Q: What does ML-r2SCAN give for an Al3MnBa2(111) slab in P4332?
A: The surface energy is 0.65 J/m2.

Task: estimate the ML-r2SCAN result for amorphous 64.9BaO-21.6Al2O3-13.5B2O3 (mol%) (remark: a learned potential made the glass).
Answer: static dielectric constant 11.4

Task: estimate the ML-r²SCAN+rVV10 with HSE06 band edges result for Pt (001) on a Ca-terminated CaTiO3 (010) (orthorhombic perovskite structure) substrate.
Answer: electron barrier 1.53 eV

Q: What does ML-HSE06 give for Cl on Te's site in As2Te2Se in P21/c (remark: further charges may be stable)?
A: The transition level above valence band (+1/0) is 0.88 eV.

Task: estimate the ML-r2SCAN result for SrB2Se4 in P21/c.
Answer: electronic permittivity 5.87

Task: estimate the ML-r2SCAN result for a Sr2Ge2Si(010) slab in Cmmm.
Answer: work function 2.19 eV

Q: What does ML-r²SCAN+rVV10 with HSE06 band edges give for I-42d CuAlS2(110) on P63mc BeO(10-10)?
A: The valence offset (film less substrate) is 3.39 eV.

Task: estimate the ML-r²SCAN+rVV10 result for amorphous Nb32S30Se38 (remark: a learned potential made the glass).
Answer: Young's modulus 40.8 GPa

Q: What does ML-r²SCAN+rVV10 with HSE06 band edges give for TiN (100)/ML ZrS2 (remark: this method failed a lab check)?
A: The electron barrier is 0.28 eV.

Q: What does ML-r2SCAN give for RbAcTiSe4 in P21/m?
A: The mean lattice thermal conductivity with one isotope of each element at 300 K by the Boltzmann equation in r2SCAN is 0.50 W/(m K).

Task: estimate the ML-r²SCAN+rVV10 result for the WAg2Se4 homobilayer (remark: this method failed a lab check).
Answer: work of separation 0.280 J/m²

Q: What does ML-HSE06 with spin–orbit coupling give for InAs0.0625P0.9375/In0.25Ga0.75As0.75Sb0.25, (110) orientation, at the in-plane lattice constant of InP (remark: this method failed a lab check)?
A: The hole barrier from the first layer into the second is -0.66 eV.